Machine-learning estimates for materials that may not exist (not first-principles results).

We ran ML-DFT-r2SCAN on amorphous Sc42Y35La12Co11 oxide (remark: a learned potential made the glass) and found that its total dielectric constant (electronic + ionic) is 20. When the (1 1 0) facet of PbAgMn₂ in Fm3̄m is calculated with ML-DFT-r2SCAN, the specific surface energy is 0.7 J/m^2. We ran ML-DFT-r2SCAN on the (1 0 1) facet of barium tetraborate in Pnma (from the bulk band edges) and found that its VBM depth below vacuum is 6.4 eV. When the β-AlInₓGa₁₋ₓO₃ (x = 0.5)/β-Al₀.₂₅In₀.₅Ga₁.₂₅O₃ heterojunction, pseudomorphic on β-Al₀.₇₅Ga₁.₂₅O₃(010) is calculated with an ML model of a dielectric-dependent hybrid with spin–orbit coupling (remark: this method failed a lab check), the valence band offset (β-AlIn₀.₅Ga₀.₅O₃ relative to β-Al₀.₂₅In₀.₅Ga₁.₂₅O₃) is -0.2 eV.